* Cu2Ga2TeSi3 (space group C2), (101)-oriented surface: ML-RPBE adsorption energy of H by RPBE -0.36 eV
* H3Se4 (space group R-3m), (0001)-oriented surface: an ML model of the study of adsorption in HSE06 (starting from r2SCAN+rVV10's structures) adsorption energy of CO by HSE06 0.01 eV
* Cu-Au-Zn compound CuAu3Zn8 (space group Fmmm), (131)-oriented surface: ML-RPBE adsorption energy of C by RPBE 3.85 eV
* Rh-Pd-Zn-Ca compound Rh4Pd4Zn6Ca (space group P4mm), (001)-oriented surface: ML-DFT-r2SCAN adsorption energy of H2O by r2SCAN -0.71 eV
* Ba6Al2Cu4Si3Ge5 (space group Fm-3m), (111)-oriented surface: an ML model of the study of adsorption in HSE06+D4 (starting from r2SCAN's structures) adsorption energy of S by HSE06+D4 -2.37 eV
* Zr-Mn-Pd compound Zr4MnPd3 (space group P4/mmm), (001)-oriented surface: ML-RPBE adsorption energy of O by RPBE -2.45 eV
* Ti2NiAl3 (space group P63/mmc), (10-10) surface: an ML model of the study of adsorption in HSE06 (starting from r2SCAN's structures) adsorption energy of CO by HSE06 -2.61 eV
* Ta5Si6 (tantalum silicide) (space group P4/mbm), (301)-oriented surface: an ML model of the study of adsorption in HSE06+D4 (starting from r2SCAN's structures) adsorption energy of N by HSE06+D4 -1.53 eV
* Ti3Pb4Sb2 (space group C2), (201) surface: ML-BEEF-vdW, on RPBE's structures adsorption energy of H by BEEF-vdW -0.25 eV
* Y-Ni-Ga compound YNi4Ga (space group P-6m2), (20-23)-oriented surface: ML-DFT-r2SCAN adsorption energy of H by r2SCAN -0.98 eV
* NaTl2Al3F12 (sodium thallium aluminum fluoride) (space group Cm), (31-2)-oriented surface: an ML model of the study of adsorption in HSE06+D4 (starting from r2SCAN's structures) adsorption energy of H by HSE06+D4 0.97 eV
* Cr3Ge (space group Pm-3n), (110) surface: ML-RPBE adsorption energy of C by RPBE 1.29 eV
* Sr-Pd-Sn compound SrPdSn2 (space group Cmcm), (131)-oriented surface: ML-RPBE adsorption energy of H by RPBE 0.20 eV
* HfGa3Ag3Sn2Se12 (space group R-3m), (10-17) surface: ML-DFT-r2SCAN adsorption energy of F by r2SCAN -0.33 eV
* Sc2TaN3 (scandium tantalum nitride) (space group C2/m), (30-1)-oriented surface: ML-DFT-r2SCAN adsorption energy of H by r2SCAN -0.33 eV
* MgCuSi2P4 (space group I-4), (110)-oriented surface: ML-RPBE adsorption energy of OH by RPBE -0.60 eV
* Pb2Sc7N6 (lead scandium nitride) (space group P-6m2), (11-26)-oriented surface: ML-RPBE adsorption energy of H by RPBE -0.55 eV
* Sc-Zr-Pt compound Sc2Zr3Pt4 (space group P21/c), (100)-oriented surface: ML-DFT-r2SCAN adsorption energy of O by r2SCAN -2.85 eV
* Sc (scandium) (space group P63/mmc), (20-21)-oriented surface: an ML model of the study of adsorption in HSE06+D4 (starting from r2SCAN's structures) adsorption energy of O by HSE06+D4 -3.88 eV
* Sr3AlN3 (space group P21/c), (10-3) surface: an ML model of the study of adsorption in HSE06 (starting from r2SCAN's structures) adsorption energy of NH3 by HSE06 -1.02 eV
* Ba3Ag3In8 (space group Immm), (010) surface: an ML model of the study of adsorption in HSE06+D4 (starting from r2SCAN's structures) adsorption energy of S by HSE06+D4 -1.89 eV
* ZnGeAsP (space group Cc), (010) surface: an ML model of the study of adsorption in HSE06+D4 (starting from r2SCAN's structures) adsorption energy of CO by HSE06+D4 -0.45 eV
* Pt-Al compound PtAl (space group P213), (100)-oriented surface: ML-RPBE adsorption energy of H by RPBE -0.08 eV
* Zr-Ga compound Zr2Ga (space group I4/mcm), (101)-oriented surface: an ML model of the study of adsorption in HSE06 (starting from r2SCAN's structures) adsorption energy of COOH by HSE06 -2.73 eV